| crystal | symmetry | case | theory | remark | result |
|---|---|---|---|---|---|
| melt-quenched amorphous gallium magnesium oxide (Mg/(Ga+Mg) = 0.26) | - | - | ML-r²SCAN+rVV10 | a learned potential made the glass | energy of formation -2.22 eV per atom |
| P2/c GdTaO4(001) on R-3c Al2O3(01-12) | - | - | ML-r²SCAN+rVV10 with HSE06 band edges | 4f levels left out | valence-band offset (GdTaO4 minus Al2O3) 0.04 eV |
| MgI2(0001)/TaON(100) heterointerface | - | - | ML-r²SCAN+rVV10 with HSE06 band edges | - | valence-band offset (MgI2 minus TaON) 0.92 eV |
| scandium arsenate (ScAsO4) | C2/c | at 300 kelvin | ML-DFT (r2SCAN) | - | isotopically pure κ_ph 6.5 W/m-K |
| amorphous SiO2/HfO2 with a dipole layer of Na oxide | - | - | ML-DFT (r2SCAN) | a learned potential made the glass; this method failed a lab check; the HfO2 is largely crystalline | shift in threshold voltage -1.634 V |
| Zn3BeS4 | I-42m | fluorine on the sulfur site (FS), defect formation energy minimized over growth conditions | ML-r²SCAN with HSE06 band edges | further charges may be stable | defect formation energy with E_F halfway between the VBM and CBM 1.91 eV |
| ZrNi in contact with GaP(001) | - | - | ML-r²SCAN with HSE06 band edges | this method failed a lab check | electron barrier height 1.02 eV |
| LiH(100)/Ba3V2O8(01-12) | - | - | ML-r²SCAN+rVV10 | this method failed a lab check | W_sep 0.57 J/m^2 |
| VN in contact with InGaP2(001) | - | - | ML-DFT (r2SCAN) | - | interfacial energy σ 0.78 J/m^2 |
| W5Si3 in contact with 4H-SiC(000-1) | - | - | ML-DFT (r2SCAN) | - | interfacial energy σ 2.24 J/m^2 |
| Th4N3 | I4/mmm | - | ML-hybrid DFT (HSE06) | - | predicted energy gap 0.00 eV |
| La2Pd3Si3 | Pmmn | - | ML-DFT (r2SCAN) | - | predicted energy gap 0.00 eV |